Estimates from a network trained on simulations for materials that may not exist (not calculations).

Rb2As3 (Fmmm) was studied in ML-r2SCAN+rVV10, where its universal elastic anisotropy (AU) equals 1.01. Within ML-DFT-r2SCAN, TiNb5Al2 (P-4m2) is found to have a universal elastic anisotropy (AU) of 0.64. Within ML-DFT-r2SCAN, Zn8La3Sc (R3m) is found to have a universal elastic anisotropy (AU) of 0.169. PdZnNi6 (P-6m2) was studied in ML-DFT-r2SCAN, where its universal elastic anisotropy (AU) equals 0.36. Sn6TeS5 (C2/m) was studied in ML-r2SCAN+rVV10, where its universal elastic anisotropy (AU) equals 2.31. ZnPtNiPd (I-4m2) was studied in ML-DFT-r2SCAN, where its universal elastic anisotropy (AU) equals 1.15. Within ML-DFT-r2SCAN, Zn3PtGa2Al3 (P-62m) is found to have a universal elastic anisotropy (AU) of 1.04. Within ML-r2SCAN+rVV10, V16Tb6P5Se17 (Amm2) is found to have a universal elastic anisotropy (AU) of 0.242. LiTb2Bi4 (P-4m2) was studied in ML-r2SCAN+rVV10, where its universal elastic anisotropy (AU) equals 0.74. PdIrNi4O10 (P2/m) was studied in ML-r2SCAN+U, where its universal elastic anisotropy (AU) equals 0.40. Within ML-DFT-r2SCAN, CoNbAs (Pnma) is found to have a universal elastic anisotropy (AU) of 0.189. Within ML-r2SCAN+rVV10, Th2BaSe5 (P21/c) is found to have a universal elastic anisotropy (AU) of 0.30. Within ML-DFT-r2SCAN, Ni3As (Cmcm) is found to have a universal elastic anisotropy (AU) of 0.48. Within ML-DFT-r2SCAN, RhYTeO6 (P312) is found to have a universal elastic anisotropy (AU) of 0.54. Within ML-r2SCAN+rVV10, Ba5Zr5As6P4 (P-1) is found to have a universal elastic anisotropy (AU) of 1.13. Hg4Cd2Be2MgTe9 (I-42m) was studied in ML-r2SCAN+rVV10, where its universal elastic anisotropy (AU) equals 0.83.